Formula  Space group  System  Functional  Remark  Trap level E_t − E_v (1+/0) [eV]
Mg2Cd3TeS4  I-4m2  V on Mg's site  ML-r²SCAN+rVV10 with HSE06 band edges  further charges may be stable  0.9